Rough figures, taken from calculations and perturbed at random.

The short answer is that the approximate hybrid DFT (HSE06) migration barrier for 3D diffusion for Fe migration by the interstitial mechanism in SiGe (F-43m, ordered zinc-blende, charge +1, unpaired electrons: 3) (remark: The search reached its limit of time before it had tried every likely hop, so a lower path is likelier than usual) is 0.4 eV.
Next is Ni3Ti on top of amorphous ZrO2 (remark: a learned potential made the glass; doubtful), where approximate r2SCAN with HSE06 band edges puts the E_F − E_v at the interface at about 4.0 eV.
The table lists the approximate DFT (r2SCAN) minimum energy found with respect to the nearest pair for charge -3 and defect–defect distance 3.88 Å for a pair made of N replacing O and C replacing O in baddeleyite (zirconia) (remark: a level of C_O–N_O may be missing) as about 0.03 eV.
Turning to an InAs(110)/cubic ZnS(110) junction, the approximate r2SCAN+rVV10 W_sep amounts to about 0.42 J/m2.
System: interfacial As-site Bi in the Al0.5Ga0.5As/GaAs(001) heterostructure (1.56×10¹⁴ per cm²); functional: approximate DFT (r2SCAN); E(As site, GaAs atomic layer 3) − E(main interface site): about 0.02 eV.
Going by approximate r2SCAN+rVV10, the W_sep for P63/mmc BN(0001) on Fm-3m NiO(100) should be about 0.88 J/m2.
For Cmcm TaB(001) on P-4m2 InGaSb2(100) [zincblende (110)] (remark: this method failed a lab check: a barrier's change between two metals on one substrate), the E_c − E_F at the interface at the approximate r2SCAN+rVV10 with HSE06 band edges level of theory is 0.2 eV.
